Machine-learning estimates for real and hypothetical materials (not first-principles results)

ML-r2SCAN meta-GGA gives (La,Sr)Ox-inserted amorphous SiO2/HfO2 (inserted cations: 75% La, 25% Sr) (remark: a learned potential made the glass; this method failed a lab check; the HfO2 is largely crystalline) a ΔVT of -0.815 V.
ML-r2SCAN meta-GGA predicts that (Ce,Ti)Ox-inserted amorphous SiO2/HfO2 (inserted cations: 75% Ce, 25% Ti) (remark: a learned potential made the glass; this method failed a lab check; the HfO2 is largely crystalline) has a ΔVT of -0.449 V.
ML-r2SCAN meta-GGA predicts that amorphous SiO2/HfO2 with an oxide layer of 50% Al and 50% Ta (remark: a learned potential made the glass; this method failed a lab check; the HfO2 is largely crystalline) has a ΔVT of 0.065 V.
ML-r2SCAN meta-GGA gives (Cd,Ta)Ox-inserted amorphous SiO2/HfO2 (inserted cations: 75% Cd, 25% Ta) (remark: a learned potential made the glass; this method failed a lab check; the HfO2 is largely crystalline) a ΔVT of -0.466 V.